Y₁₉.₆Si₁₄.₈Al₂.₆O₆₃ glass by ML-DFT (r2SCAN) (remark: a learned potential made the glass) -> low-frequency dielectric constant 12
amorphous Te17S83 by ML-r2SCAN+rVV10 (remark: a learned potential made the glass) -> density 2.8 g/cm³
TaMo₇(001) slab (Immm) by ML-DFT (r2SCAN) -> work function 4.5 eV
Mg₃ZnO₄ (Cm), Fe_Mg, at the chemical potential limit most favorable to the defect by ML-r2SCAN with HSE06 band edges (remark: further charges may be stable) -> defect formation energy with EF halfway between the VBM and CBM -0.3 eV
Mg₂In₃VSe₈ (R-3m) by ML-DFT (r2SCAN) -> predicted bandgap 0.5 eV
HfCuGeS (P4/nmm) by ML-hybrid DFT (HSE06) -> predicted bandgap 0.0 eV
Ge₃WN₆ (Iba2), V_N×, nitrogen chemical potential at its upper limit by ML-DFT (r2SCAN) -> formation energy E_f 1.5 eV
Y₂₅.₆Hf₆.₄Zr₅.₆O₆₂.₄ glass by ML-r2SCAN+rVV10 (remark: a learned potential made the glass) -> density 6.0 g/cm³
W₁₅.₄La₇.₇Nb₅.₄O₇₁.₄ glass by ML-DFT (r2SCAN) (remark: a learned potential made the glass) -> low-frequency dielectric constant 13
BaSr₃Au₄ (Im-3m) by ML-DFT (r2SCAN) -> elastic shear modulus 18 GPa
Al₁₆.₄Hf₉.₇La₇.₅Zr₃.₇O₆₂.₇ glass by ML-r2SCAN with HSE06's shift (remark: a learned potential made the glass; this method failed a lab check) -> predicted Tauc gap 5.7 eV
Ca8Al3InGa8 (R3) by ML-DFT (PBEsol) -> room-temperature resistivity 69 μΩ·cm
Ba2Ge (R-3) by ML-DFT (r2SCAN) -> elastic shear modulus 10 GPa
La₁₄Mg₇Al₂Ni₈O₄₇ (P-1) by ML-r2SCAN+U -> static k value 24
amorphous Sb51La38Ta11 oxide by ML-DFT (r2SCAN) (remark: a learned potential made the glass) -> predicted energy gap including band tails 3.2 eV
PbCeV₂O₈ (I-4m2) by ML-hybrid DFT (HSE06) -> static k value 27